Surrogate-model predictions

ML-HSE06 gives Cr$_\text{i}$-Ca$_\text{Hf}$ in baddeleyite-type hafnium oxide a binding energy (positive if they attract) (Ca_Hf(-2) + Cr_i(-1) → Ca_Hf–Cr_i(-3)) of -0.11 eV.